Ga3Al/a-HfO2, with 2 O/nm² at the interface by ML-r²SCAN (remark: a learned potential made the glass; this method failed a lab check) → effective workfunction Φ_eff 3.87 eV
Ti3Au on amorphous ZrO2 by ML-r²SCAN (remark: a learned potential made the glass; this method failed a lab check) → effective workfunction Φ_eff 3.80 eV
crystalline V3MoC4/a-Al2O3 by ML-r²SCAN (remark: a learned potential made the glass; this method failed a lab check) → effective workfunction Φ_eff 4.33 eV
Mn3Ir on amorphous Al2O3 by ML-r²SCAN (remark: a learned potential made the glass; this method failed a lab check) → effective workfunction Φ_eff 4.51 eV
W3Sn on amorphous HfO2 by ML-r²SCAN (remark: a learned potential made the glass; this method failed a lab check) → effective workfunction Φ_eff 4.24 eV
Os3Cr/a-ZrO2 by ML-r²SCAN (remark: a learned potential made the glass; this method failed a lab check) → effective workfunction Φ_eff 4.41 eV
V3Sn/a-HfO2 by ML-r²SCAN (remark: a learned potential made the glass; this method failed a lab check) → effective workfunction Φ_eff 3.98 eV
Ga3Ag/a-Al2O3 by ML-r²SCAN (remark: a learned potential made the glass; this method failed a lab check) → effective workfunction Φ_eff 3.90 eV
Nb3Mg/a-ZrO2 by ML-r²SCAN (remark: a learned potential made the glass; this method failed a lab check) → effective workfunction Φ_eff 3.61 eV
SiHf/a-ZrO2 by ML-r²SCAN (remark: a learned potential made the glass; this method failed a lab check) → effective workfunction Φ_eff 3.79 eV
crystalline Nb3W/a-HfSiO4 by ML-r²SCAN (remark: a learned potential made the glass; this method failed a lab check) → effective workfunction Φ_eff 4.12 eV
Zr3Mg/a-HfO2, with 4.5 O/nm² at the interface by ML-r²SCAN (remark: a learned potential made the glass; this method failed a lab check) → effective workfunction Φ_eff 3.48 eV
largely disordered Sc/a-ZrO2 by ML-r²SCAN (remark: a learned potential made the glass; this method failed a lab check) → effective workfunction Φ_eff 3.51 eV
NbNi/a-ZrO2, with 2 O/nm² at the interface by ML-r²SCAN (remark: a learned potential made the glass; this method failed a lab check) → effective workfunction Φ_eff 3.98 eV
CaAu on amorphous HfSiO4 by ML-r²SCAN (remark: a learned potential made the glass; this method failed a lab check) → effective workfunction Φ_eff 3.73 eV
LaRh/a-ZrO2, with 4.5 O/nm² at the interface by ML-r²SCAN (remark: a learned potential made the glass; this method failed a lab check) → effective workfunction Φ_eff 3.63 eV
Ti3Ni/a-Al2O3, with 7 O/nm² at the interface by ML-r²SCAN (remark: a learned potential made the glass; this method failed a lab check) → effective workfunction Φ_eff 3.66 eV
crystalline OsTi/a-SiO2 by ML-r²SCAN (remark: a learned potential made the glass; this method failed a lab check) → effective workfunction Φ_eff 4.07 eV
largely disordered Sr3Ag on amorphous Al2O3 by ML-r²SCAN (remark: a learned potential made the glass; this method failed a lab check) → effective workfunction Φ_eff 3.18 eV
Sn3Pt/a-Al2O3 by ML-r²SCAN (remark: a learned potential made the glass; this method failed a lab check) → effective workfunction Φ_eff 4.30 eV
BaGa/a-HfO2, with 4.5 O/nm² at the interface by ML-r²SCAN (remark: a learned potential made the glass; this method failed a lab check) → effective workfunction Φ_eff 3.42 eV
MoNi on amorphous SiO2 by ML-r²SCAN (remark: a learned potential made the glass; this method failed a lab check) → effective workfunction Φ_eff 4.30 eV
CrAu/a-SiO2 by ML-r²SCAN (remark: a learned potential made the glass; this method failed a lab check) → effective workfunction Φ_eff 4.41 eV
AgNb/a-HfO2, with 4.5 O/nm² at the interface by ML-r²SCAN (remark: a learned potential made the glass; this method failed a lab check) → effective workfunction Φ_eff 4.39 eV
Ni3Be on amorphous HfO2 by ML-r²SCAN (remark: a learned potential made the glass; this method failed a lab check) → effective workfunction Φ_eff 4.25 eV
Hf3In/a-HfO2, with 4.5 O/nm² at the interface by ML-r²SCAN (remark: a learned potential made the glass; this method failed a lab check) → effective workfunction Φ_eff 3.56 eV
TiBa/a-ZrO2 by ML-r²SCAN (remark: a learned potential made the glass; this method failed a lab check) → effective workfunction Φ_eff 3.56 eV
largely disordered Ru3Sr/a-Al2O3, with 2 O/nm² at the interface by ML-r²SCAN (remark: a learned potential made the glass; this method failed a lab check) → effective workfunction Φ_eff 3.43 eV
Si3Zr/a-SiO2 by ML-r²SCAN (remark: a learned potential made the glass; this method failed a lab check) → effective workfunction Φ_eff 4.15 eV
crystalline PdRu on amorphous HfO2 by ML-r²SCAN (remark: a learned potential made the glass; this method failed a lab check) → effective workfunction Φ_eff 4.81 eV
Cu3Ni/a-SiO2 by ML-r²SCAN (remark: a learned potential made the glass; this method failed a lab check) → effective workfunction Φ_eff 4.17 eV
crystalline Mo3TaC4/a-HfO2 by ML-r²SCAN (remark: a learned potential made the glass; this method failed a lab check) → effective workfunction Φ_eff 4.26 eV